Approximate values from a learned model for known or invented materials:

ML-r²SCAN+rVV10 predicts that Ta$_{16.5}$Te$_{6.8}$P$_{6.2}$O$_{70.5}$ glass (remark: a learned potential made the glass) has a ρ of 5.99 g/cm^3.
ML-r²SCAN+rVV10 predicts that amorphous La30B28Si27Al15 oxide (remark: a learned potential made the glass) has a ρ of 3.90 g/cm^3.
ML-r²SCAN+rVV10 gives amorphous Co48Cu37Al15 oxide (remark: a learned potential made the glass) a ρ of 5.26 g/cm^3.
ML-r²SCAN+rVV10 gives amorphous Ta57Si23Al12Zr8 oxide (remark: a learned potential made the glass) a ρ of 5.76 g/cm^3.
ML-r²SCAN+rVV10 predicts that In$_{25.8}$Al$_{7.5}$Ge$_4$Zn$_{2.4}$O$_{60.3}$ glass (remark: a learned potential made the glass) has a ρ of 5.98 g/cm^3.
ML-r²SCAN+rVV10 predicts that amorphous Si46B34Li20 oxide (remark: a learned potential made the glass) has a ρ of 2.15 g/cm^3.
ML-r²SCAN+rVV10 predicts that amorphous Zn65Zr35 oxynitride with 49% N (remark: a learned potential made the glass) has a ρ of 5.54 g/cm^3.
ML-r²SCAN+rVV10 predicts that antimony-tellurium-selenium glass (27 at.% Sb, 41 at.% Te and 32 at.% Se) (remark: a learned potential made the glass) has a ρ of 5.55 g/cm^3.
ML-r²SCAN+rVV10 gives amorphous Al43Mg31Ti26 oxide (remark: a learned potential made the glass) a ρ of 3.31 g/cm^3.
ML-r²SCAN+rVV10 predicts that amorphous Ge46Sn22Sb20Ga12 oxide (remark: a learned potential made the glass) has a ρ of 5.06 g/cm^3.
ML-r2SCAN gives nickel-zirconium-boron-phosphorus glass (64 at.% Ni, 9 at.% Zr, 2 at.% B and 25 at.% P) (remark: a learned potential made the glass) a ρ of 7.52 g/cm^3.
ML-r2SCAN gives amorphous Fe74B11Si15 (remark: a learned potential made the glass) a ρ of 6.98 g/cm^3.